# Properties predicted by machine learning for possibly hypothetical materials (not first-principles results)

TlVO6Se (space group Pbcm) by ML-r2SCAN shifted to the HSE06 gap => direct absorption at 589 nm 0.0 per μm
CuKGeS3 (space group C2/c) by ML-r2SCAN shifted to the HSE06 gap => direct absorption at 589 nm 0.1 per μm
Nb4Bi2O13 (space group C2) by ML-r2SCAN shifted to the HSE06 gap => direct absorption at 589 nm 0.0 per μm
Ho2TmLu6Sc3O18 (space group Ia-3) by ML-r2SCAN shifted to the HSE06 gap => direct absorption at 589 nm 0.0 per μm
Ge3OF11 (space group Pc) by ML-r2SCAN+U+rVV10 shifted to the HSE06 gap => direct absorption at 589 nm 0.0 per μm
SnTl2GeBr4Cl2 (space group Cmcm) by ML-r2SCAN shifted to the HSE06 gap with spin–orbit coupling => direct absorption at 589 nm 0.6 per μm
K2Cd2AsP (space group P4mm) by ML-r2SCAN+rVV10 shifted to the HSE06 gap => direct absorption at 589 nm 6.4 per μm
CsVO6S (space group Pbcm) by ML-r2SCAN shifted to the HSE06 gap => direct absorption at 589 nm 0.0 per μm